{"formula": "Ag2TeO4(01-11)", "sg": "P-3m1", "xc": "ML-r2SCAN meta-GGA", "surface energy [J/m2]": 0.4}
{"formula": "Sn7Te8(211)", "sg": "P4/mmm", "xc": "ML-r²SCAN+rVV10", "surface energy [J/m2]": 0.4}